1. Y2O3 (yttria) in Ia-3, No. 206, interstitial H (H_i), under the most favorable growth conditions for the defect: ML-r²SCAN with HSE06 band edges (remark: further charges may be stable) formation energy with the Fermi level at midgap 0.97 eV
2. a-Si0.66Ti0.34O2: ML-r²SCAN+rVV10 (remark: a learned potential made the glass) mass density (ρ) 2.60 g/cm3
3. Ga (gallium) in P63/mmc, No. 194, dilute-limit Sn incorporation: ML-r²SCAN+rVV10 heat of solution with respect to the pure elemental solute 0.69 eV
4. Li21Ag7W3I2O29 in P-1, No. 2: ML-HSE06 high-frequency relative permittivity 4.08
5. BaSi4Bi2O12 in P321: ML-r²SCAN0 total (electronic + ionic) dielectric constant 12.3
6. Sr2In2O5 in C2/m, Li on Sr's site: ML-HSE06 (remark: further charges may be stable) trap level Et − Ev (0/-1) 0.69 eV
7. SrPt3Al9(10-11) in R32, No. 155: ML-r2SCAN WF 3.75 eV
8. HoHf2Sn6PO14(1 1 -1) in P21/m, No. 11, from the bulk band edges: ML-r2SCAN (remark: 4f levels left out) ionization energy 5.59 eV
9. Bi4Rb2O in I4/mmm, No. 139: ML-r2SCAN estimated bandgap 0.00 eV
10. C18H32CdN6O8 in C2, No. 5: ML-HSE06 estimated bandgap 6.16 eV
11. Pd2C in C2/m, No. 12: ML-r2SCAN average linear thermal expansion coefficient at 300 K 9.2 ppm/K
12. Au (111) coating on TiO2-terminated SrTiO3 (001): ML-r²SCAN+rVV10 (remark: this method failed a lab check) interfacial cleavage energy 0.84 J/m2
13. Zn2Pd(0 0 1) in Pnma, No. 62: ML-r2SCAN WF 4.30 eV
14. Ga3Al2N5 in R-3m, No. 166: ML-r²SCAN and HSE06 total (electronic + ionic) dielectric constant 19.1
15. amorphous Mg35Si34Sc31 oxide: ML-HSE06 (remark: a learned potential made the glass) estimated E_gap (incl. tail states) 5.45 eV
16. amorphous B0.5Ti0.5O1.07N0.46 on 4H-SiC: ML-r²SCAN with hybrid band edges (remark: a learned potential made the glass; this method failed a lab check) conduction band offset (barrier for electrons) -0.03 eV